Estimated by a model fitted to DFT

Calculations on the -2 state of the O_C–V_C complex in SiC (3C) with ML-HSE06 yield a long-range migration barrier of 4.15 eV.